1. triclinic C₁₈H₂₂N₂O₁₀ (P1̄, triclinic): ML-r2SCAN+rVV10 electron effective mass 6.4 m0
2. Fr2Mg6UMn2Br22 (Fdd2): ML-r2SCAN+U+rVV10 electron effective mass 23.7 m0
3. hexagonal LaO₆Ta₃ (P6₃/mcm, hexagonal): ML-r2SCAN electron effective mass 1.61 m0
4. Na4Zn4As3PSe16 (P-1): ML-r2SCAN+rVV10 electron effective mass 1.51 m0
5. triclinic CoCs₂I₆K (P1̄, triclinic): ML-r2SCAN+U+rVV10 electron effective mass 7.0 m0
6. tetragonal P₄SiSnZn₂ (I4̄, tetragonal): ML-r2SCAN electron effective mass 0.44 m0
7. triclinic Co₂FeFr₃O₂₄S₆ (P1̄, triclinic): ML-r2SCAN+U electron effective mass 31 m0
8. cubic B₆Ca₈N₁₂Sr (Pm3̄m, cubic): ML-r2SCAN electron effective mass 0.46 m0
9. monoclinic B₁₂H₁₇NO₄ (C2/c, monoclinic): ML-r2SCAN+rVV10 electron effective mass 6.2 m0
10. triclinic C₁₈H₁₈Br₂O (P1̄, triclinic): ML-r2SCAN+rVV10 electron effective mass 6.2 m0
11. hexagonal Cl₃EuO₁₂ (P6₃/m, hexagonal): ML-HSE06 with spin-orbit coupling where it matters, over all directions electron effective mass 11.1 m0
12. orthorhombic F₇InK₂V₂ (Imma, orthorhombic): ML-r2SCAN+U electron effective mass 0.85 m0
13. rhombohedral B₂Cl₈KNa (R3̄, rhombohedral): ML-r2SCAN+rVV10 electron effective mass 0.98 m0
14. Ba4In2Te2S5 (P4/mbm): ML-r2SCAN+rVV10 electron effective mass 1.30 m0
15. monoclinic Cu₃KLuNi₃O₂₈P₈ (P2, monoclinic): ML-r2SCAN+U+rVV10 electron effective mass 20.0 m0
16. DyInS2 (R-3m): ML-r2SCAN+rVV10 electron effective mass 0.84 m0
17. orthorhombic Cl₁₂Cs₄KLiY₂ (Pbcm, orthorhombic): ML-r2SCAN+rVV10 electron effective mass 3.1 m0
18. orthorhombic C₂F₆Se₂ (Fdd2, orthorhombic): ML-r2SCAN+rVV10 electron effective mass 3.0 m0
19. InBrF2 (Cc): ML-r2SCAN+rVV10 electron effective mass 0.40 m0
20. K2LiCoH6 (P-3m1): ML-r2SCAN electron effective mass 1.09 m0
21. triclinic I₃Pa (P1̄, triclinic): ML-r2SCAN+rVV10 electron effective mass 2.49 m0
22. monoclinic As₂Na₂Rb₂Se₆ (C2/m, monoclinic): ML-r2SCAN+rVV10 electron effective mass 0.56 m0
23. monoclinic Cl₂I₄Tl₂Zr (C2/m, monoclinic): ML-r2SCAN+rVV10 electron effective mass 1.27 m0
24. trigonal H₉ReSr (P3, trigonal): ML-r2SCAN electron effective mass 1.61 m0
25. monoclinic Au₂SiTe₃ (Cc, monoclinic): ML-r2SCAN+rVV10 electron effective mass 0.31 m0
26. Y2S6O21 (P-1): ML-r2SCAN electron effective mass 5.9 m0
27. NaAlO2 (R-3m): ML-HSE06 with spin-orbit coupling where it matters, over all directions electron effective mass 0.41 m0
28. monoclinic C₃H₂K₂O₅ (P2₁/c, monoclinic): ML-r2SCAN+rVV10 electron effective mass 6.9 m0
29. cubic Ga₃K₃O₁₂Te₂ (Ia3̄d, cubic): ML-r2SCAN electron effective mass 0.37 m0
30. tetragonal C₅H₇ClO₂ (I4₁/a, tetragonal): ML-r2SCAN+rVV10 electron effective mass 4.9 m0
31. orthorhombic Ag₄Au₆O₂₀Sc₅Tm₅ (Cmcm, orthorhombic): ML-r2SCAN electron effective mass 0.82 m0
32. monoclinic BiF₇Na₄ (C2/m, monoclinic): ML-r2SCAN+rVV10 electron effective mass 1.42 m0